Learned estimates of DFT results for materials that may not exist (not calculations)

tetragonal Ag2GeS4 in I-42m, no. 121 was studied in ML-r2SCAN shifted to the HSE06 gap, where its real part of the refractive index at 589 nm with the electric field perpendicular to c equals 2.17.

monoclinic NiGaMn in C2/m, no. 12 was studied in ML-r²SCAN, where its energy of cohesion equals 3.87 eV per atom.